Estimated by a model fitted to DFT

compound; method; remark; work of separation [J/m²]
B1 thorium monoselenide (100)/cubic cobalt aluminide (110) interface; estimated r2SCAN+rVV10; -; 2.59
R-3m Sb2Te3(0001) on P63/mmc MoSe2(0001); estimated r2SCAN+rVV10; -; 0.27
D03 triiron silicide (110)/tetragonal Pd4Se (100) interface; estimated r2SCAN+rVV10; -; 3.95
trigonal titanium diselenide (0001)/trigonal lanthanum oxide (0001) interface; estimated r2SCAN+rVV10; this method failed a lab check: work of separation; 0.41
cubic strontium fluoride (111)/L-Mg2NF (001) interface; estimated r2SCAN+rVV10; -; 0.57
P42/mnm CoGa3(001) on Fm-3m LiF(100); estimated r2SCAN+rVV10; this method failed a lab check: work of separation; 0.39
cubic MgAu (100)/monoclinic bismuth scandate (010) interface; estimated r2SCAN+rVV10; this method failed a lab check: work of separation; 2.25
Cmce Ga(001) on F-43m AlAs(110); estimated r2SCAN+rVV10; this method failed a lab check: work of separation; 0.91
Fm-3m Au(100) on R-3 ZnTiO3(10-14); estimated r2SCAN+rVV10; this method failed a lab check: work of separation; 0.72
tantalum nitride (10-10) (P-6m2)/cubic ruthenium aluminide (111) interface; estimated r2SCAN+rVV10; -; 3.08
Pu2C3-type yttrium sesquicarbide (110)/cubic ruthenium aluminide (110) interface; estimated r2SCAN+rVV10; -; 2.81
Fd-3m SrPd2(111) on R-3m PdCoO2(01-15); estimated r2SCAN+rVV10; -; 2.17